Estimates from a network trained on simulations for real and hypothetical materials:

Within ML-DFT-HSE06, triclinic Ni(AsF6)2 (P-1, No. 2) is found to have a predicted band gap of 6.4 eV. The (001) surface of RhF3 (Pnma) was studied in ML-r2SCAN+rVV10, where its surface energy equals 1.2 J/m². Within ML-DFT-r2SCAN, Cs6TiReF17 (P63) is found to have a predicted band gap of 1.9 eV. amorphous Hf46Al38Zn16 oxide was studied in ML-r2SCAN+rVV10 (remark: a learned potential made the glass), where its formation energy equals -3.3 eV/atom. Mn and Pd on each other's sites in orthorhombic MnPd7 (Fmm2, No. 42) (charge: 0) was studied in ML-DFT-r2SCAN, where its energy to exchange two nearby atoms equals 0.1 eV. amorphous Al39As28La18Y15 oxide was studied in ML-DFT-r2SCAN (remark: a learned potential made the glass), where its formation energy equals -3.0 eV/atom. a rhombohedral NaDyS2(10-14) slab (R-3m, No. 166) was studied in ML-r2SCAN+rVV10 (remark: 4f levels left out), where its ionization energy equals 5.4 eV. amorphous Si0.7Y0.24Al0.06O1.561N0.193 was studied in ML-DFT-r2SCAN (remark: a learned potential made the glass), where its static dielectric constant equals 8.